Estimates for ideal, clean interfaces

Task: estimate the ML-predicted r2SCAN+rVV10 result for the InS(100) (Pnnm)/AgIn5Se8(001) (P-42m) interface.
Answer: work of interfacial separation 0.16 J m-2

Task: estimate the ML-predicted r2SCAN+rVV10 result for the Na(110) (Im-3m)/NbSi2(0001) (P6222) interface.
Answer: work of interfacial separation 1.15 J m-2

Q: What does ML-predicted r2SCAN+rVV10 give for Fm-3m ThN(111) on Pm-3m PdCu3(100)?
A: The work of interfacial separation is 3.65 J m-2.

Q: What does ML-predicted r2SCAN+rVV10 give for the Al(111) (Fm-3m)/Nb5N6(10-10) (P63/mcm) interface?
A: The work of interfacial separation is 2.93 J m-2.

Q: What does ML-predicted r2SCAN+rVV10 give for Imm2 Cu2GeTe3(010) on R-3c TeO3(11-20) (remark: this method failed a lab check: work of separation)?
A: The work of interfacial separation is 1.29 J m-2.

Task: estimate the ML-predicted r2SCAN+rVV10 result for P63/mmc PtSb(10-11) on Fm-3m PbSe(100) (remark: this method failed a lab check: work of separation).
Answer: work of interfacial separation 0.98 J m-2

Q: What does ML-predicted r2SCAN+rVV10 give for the PrHg(110) (Pm-3m)/V(110) (Im-3m) interface?
A: The work of interfacial separation is 2.85 J m-2.

Q: What does ML-predicted r2SCAN+rVV10 give for the BaO(100) (Fm-3m)/LaCuOS(102) (P4/nmm) interface?
A: The work of interfacial separation is 0.98 J m-2.

Q: What does ML-predicted r2SCAN+rVV10 give for the MoO2(100) (P42/mnm)/TbMg(110) (Pm-3m) interface?
A: The work of interfacial separation is 3.5 J m-2.

Q: What does ML-predicted r2SCAN+rVV10 give for the TaSi2(0001) (P6422)/SrHg(110) (Pm-3m) interface?
A: The work of interfacial separation is 2.03 J m-2.

Q: What does ML-predicted r2SCAN+rVV10 give for the Fe3O4(111) (Fd-3m)/CaPtF6(01-12) (R-3) interface (remark: this method failed a lab check: work of separation)?
A: The work of interfacial separation is 2.94 J m-2.

Task: estimate the ML-predicted r2SCAN+rVV10 result for the CrB4(101) (Pnnm)/YPd3(110) (Pm-3m) interface.
Answer: work of interfacial separation 3.14 J m-2

Q: What does ML-predicted r2SCAN+rVV10 give for Sn(100) on TiSi(110) (FeB structure) (remark: this method has passed no lab check, and failed one on pairs that react)?
A: The work of separation (WoS) is 1.59 J m-2.

Task: estimate the ML-predicted r2SCAN+rVV10 result for the V(110) (Im-3m)/FeNi(101) (P4/mmm) interface.
Answer: work of interfacial separation 5 J m-2

Q: What does ML-predicted r2SCAN+rVV10 give for the Cr3C2(100) (Pnma)/GaAs(100) (F-43m) interface (remark: this method failed a lab check: work of separation)?
A: The work of interfacial separation is 2.91 J m-2.

Task: estimate the ML-predicted r2SCAN+rVV10 result for Pbam Y4C5(110) on P-3m1 Cs2PtC2(11-20) (remark: this method failed a lab check: work of separation).
Answer: work of interfacial separation 0.94 J m-2

Task: estimate the ML-predicted r2SCAN+rVV10 result for the Cu3Al(100) (Pmmn)/Ag2SO4(001) (Fddd) interface (remark: this method failed a lab check: work of separation).
Answer: work of interfacial separation 1.54 J m-2

Task: estimate the ML-predicted r2SCAN+rVV10 result for Pa-3 ZnSe2(100) on P42/mnm MgH2(110).
Answer: work of interfacial separation 0.53 J m-2

Task: estimate the ML-predicted r2SCAN+rVV10 result for the CsAu(110) (Pm-3m)/PbSe(110) (Fm-3m) interface.
Answer: work of interfacial separation 0.73 J m-2

Task: estimate the ML-predicted r2SCAN+rVV10 result for the InPO4(011) (Cmcm)/HfO2(010) (Pbca) interface.
Answer: work of interfacial separation 1.78 J m-2

Task: estimate the ML-predicted r2SCAN+rVV10 result for the Sn(101) (I41/amd)/Na(100) (Im-3m) interface.
Answer: work of interfacial separation 1.02 J m-2

Q: What does ML-predicted r2SCAN+rVV10 give for the ScB12(110) (Fm-3m)/LaAlO3(10-14) (R-3c) interface (remark: this method failed a lab check: work of separation)?
A: The work of interfacial separation is 2.47 J m-2.

Q: What does ML-predicted r2SCAN+rVV10 give for the Fe3Al(100) (Fm-3m)/InP(100) (F-43m) interface (remark: this method failed a lab check: work of separation)?
A: The work of interfacial separation is 3.07 J m-2.

Q: What does ML-predicted r2SCAN+rVV10 give for the Li2Se(110) (Fm-3m)/In4Se3(010) (Pnnm) interface?
A: The work of interfacial separation is 0.38 J m-2.

Task: estimate the ML-predicted r2SCAN+rVV10 result for MoB(112) covered by Ca(111) (remark: this method has passed no lab check, and failed one on pairs that react).
Answer: work of separation (WoS) 2.74 J m-2

Q: What does ML-predicted r2SCAN+rVV10 give for the PdTe(10-10) (P63/mmc)/Ge(110) (Fd-3m) interface (remark: this method failed a lab check: work of separation)?
A: The work of interfacial separation is 1.6 J m-2.

Task: estimate the ML-predicted r2SCAN+rVV10 result for the TiSi2(010) (Cmcm)/SiO2(001) (P41212) interface (remark: this method failed a lab check: work of separation).
Answer: work of interfacial separation 2.57 J m-2

Q: What does ML-predicted r2SCAN+rVV10 give for the W(100) (Im-3m)/HoMg(100) (Pm-3m) interface?
A: The work of interfacial separation is 3.53 J m-2.

Task: estimate the ML-predicted r2SCAN+rVV10 result for the VP(10-10) (P63/mmc)/Zn(0001) (P63/mmc) interface.
Answer: work of interfacial separation 1.39 J m-2

Q: What does ML-predicted r2SCAN+rVV10 give for the Zr5Si3(10-10) (P63/mcm)/LaPt2(110) (Fd-3m) interface?
A: The work of interfacial separation is 3.99 J m-2.

Task: estimate the ML-predicted r2SCAN+rVV10 result for the PtAl(111) (P213)/Ag3Sn(100) (Pmmn) interface.
Answer: work of interfacial separation 2.39 J m-2

Task: estimate the ML-predicted r2SCAN+rVV10 result for In(101) on ZrSi(111) (FeB structure) (remark: this method has passed no lab check, and failed one on pairs that react).
Answer: work of separation (WoS) 1.64 J m-2